| formula | space group | case | functional | remark | result |
|---|---|---|---|---|---|
| V2Ca2O7 | C2/m | Ge_V | ML-HSE06 | further charges may be stable | (0/-) acceptor level above the valence band 1.41 eV |
| two-layer RhP slab | - | - | ML-r2SCAN+rVV10 | this method failed a lab check | work of adhesion (W_ad) 0.520 J/m2 |
| Sc8Zr4Te8As9N3 | Pmmm | - | ML-r2SCAN | - | estimated bandgap energy 0.00 eV |
| CuHf3 | P63/mmc | - | ML-r2SCAN | - | plasma energy 3.12 eV |